Machine-learning estimates, not calculations

* Fd-3m Ca2Nb2O7(110) on C2/m Sc2Si2O7(010): surrogate r2SCAN+rVV10 work of separation W_sep 0.87 J/m2
* B2 TiTc (100) grown on fcc Au (100): surrogate r2SCAN+rVV10 work of separation W_sep 3.34 J/m2